Estimates, from a fitted model

# ML-estimated band-gap energy [electron volts]; ML-estimated electronic dielectric constant; ML-estimated Debye temperature Θ_D [kelvins]; ML-estimated total thermal conductivity [W/(m K)]
CdSiC6N6: 6.32, 2.37, 210, 3.36
MgBa0.96BiCo0.04F: 0.74, 7.5, 230, 2.01
AgScBaTe3: 1.10, 8.7, 190, 0.81
Er2HfN2O2 [P-3m1]: 2.82, 5.6, 400, 4.05
Cs2LiZr0.06V0.94S4: 2.06, 4.07, 180, 0.92
Ba3Sr6Al2Cd6As12: 1.09, 9.6, 240, 1.01
AuGaBaO3F2: 2.64, 3.39, 270, 2.19
SrKF3: 10.26, 1.92, 340, 3.16
BeGeSb2: 0.70, 13.4, 310, 21.5
Ag3SBr0.29I0.71: 1.01, 6.4, 140, 0.223
NdFeGe1.98Si0.02O7: 2.57, 3.81, 440, 3.43
Sn2Rb2Se2S3: 2.18, 4.74, 160, 0.79
Cs0.12Rb1.88B4O7: 6.21, 2.36, 360, 2.37
AlBr3O9: 5.26, 3.32, 290, 2.34
ZnBa2Br2O2: 3.81, 3.67, 220, 1.33
AlInAg2Te4: 1.53, 7.8, 170, 0.97
La0.5Y0.5H3: 2.26, 7.8, 440, 3.79
BaLi0.7Na0.3H3Pd: 2.18, 5.6, 290, 2.36
Li0.4Na0.6VO3 [C2/c, #15]: 2.93, 3.33, 390, 2.38
F0.94Cl0.06In6Te10: 0.94, 9.8, 150, 0.62
Ag2SrGeTe4: 0.83, 9.7, 150, 0.52
BaCeAgS3 [Pnma]: 2.09, 5.7, 240, 0.91
BaTbCuS3: 2.29, 5.8, 270, 1.27
Cs2SnP1.94Nb0.06Se6: 1.94, 5.6, 130, 0.480
Nb4Cu2S11: 0.90, 14.7, 280, 3.10
BiRb4As3Se7: 1.08, 6.5, 150, 0.435
Ba3MnSb2Se8: 1.12, 8.2, 180, 0.58
B0.94Ga0.06Sb: 1.34, 11.0, 450, 105
Sr8.007Ge1.8387Si0.2043Bi7.949S24: 1.47, 8.0, 220, 0.56
CsTe2 [C2/c, #15]: 0.99, 7.9, 120, 0.62
Mo0.88W0.12Te2: 0.83, 16.0, 200, 13.1
BaH2S2 [P-3m1, #164]: 4.05, 3.61, 200, 2.63